* interface of MgS<sub>0.9375</sub>Te<sub>0.0625</sub> with AlAs<sub>0.75</sub>P<sub>0.25</sub>, strained to GaP (001): ML-HSE06 with spin–orbit coupling (remark: this method failed a lab check) conduction band step from the first layer to the second layer -0.32 eV
* interface of In<sub>0.75</sub>Al<sub>0.25</sub>As<sub>0.375</sub>P<sub>0.625</sub> with Al<sub>0.8125</sub>In<sub>0.1875</sub>As, strained to In<sub>0.375</sub>Ga<sub>0.625</sub>As (110): ML-HSE06 with spin–orbit coupling (remark: this method failed a lab check) conduction band step from the first layer to the second layer 0.34 eV
* In0.1875Ga0.8125As0.5P0.5/Hg0.375Zn0.5Cd0.125S on GaAs(001): ML-HSE06 with spin–orbit coupling (remark: this method failed a lab check) conduction band step from the first layer to the second layer -0.71 eV
* interface of AlSb with In<sub>0.125</sub>Al<sub>0.875</sub>As, strained to InAs (001): ML-HSE06 with spin–orbit coupling (remark: this method failed a lab check) conduction band step from the first layer to the second layer -0.52 eV
* interface of GaAs<sub>0.4375</sub>P<sub>0.375</sub>Sb<sub>0.1875</sub> with In<sub>0.5</sub>Al<sub>0.5</sub>As<sub>0.75</sub>P<sub>0.25</sub>, strained to InP (001): ML-HSE06 with spin–orbit coupling (remark: this method failed a lab check) conduction band step from the first layer to the second layer 0.20 eV
* interface of Al<sub>0.625</sub>Ga<sub>0.375</sub>As<sub>0.5625</sub>P<sub>0.4375</sub> with In<sub>0.375</sub>Al<sub>0.625</sub>P, strained to InP (001): ML-HSE06 with spin–orbit coupling (remark: this method failed a lab check) conduction band step from the first layer to the second layer 0.02 eV
* Al0.6875Ga0.3125As/In0.25Ga0.75As0.625P0.375 on AlP(001): ML-HSE06 with spin–orbit coupling (remark: this method failed a lab check) conduction band step from the first layer to the second layer 0.12 eV
* GaAs0.5P0.5/AlAs on AlAs0.4375P0.5625(110): ML-HSE06 with spin–orbit coupling (remark: this method failed a lab check) conduction band step from the first layer to the second layer -0.50 eV